ML estimates for known or invented materials.

[ML-HSE06] Mn2Zn3WO8 [Pnnm]: predicted band gap = 2.39 eV
[ML-r2SCAN+rVV10] ordered Ga1.5Al0.5TiSe5 [Cm]: shear modulus = 22.1 GPa
[ML-r2SCAN with HSE06's shift] amorphous Ta82Ti18 oxide (remark: a learned potential made the glass; this method failed a lab check): predicted Tauc gap = 4.45 eV
[ML-r2SCAN+rVV10 with HSE06 band edges] ordered Hg0.5Zn0.5Te [P3m1], N_Te (remark: further charges may be stable): transition level above valence band (0/-1) = 0.03 eV
[ML-r²SCAN] RbLiSe [Pnma]: static permittivity = 8.4
[ML-r2SCAN+rVV10] Eu2H12ClTaAg2O8P2 [P21/m]: mean electron mass = 2.49 m_e
[ML-r2SCAN+rVV10] amorphous Sb96Sn4 oxide (remark: a learned potential made the glass): formation energy = -1.43 eV/atom
[ML-r²SCAN] glassy Si0.86Ta0.14O1.145N0.617 (remark: a learned potential made the glass): formation energy = -2.14 eV/atom